Learned estimates of DFT results

Formula & Theory & Remark & Unrelaxed work of adhesion [J/m^2] \\
\hline
crystalline Ir3Ru on amorphous Al2O3 & ML-r2SCAN meta-GGA & a learned potential made the glass & 1.28 \\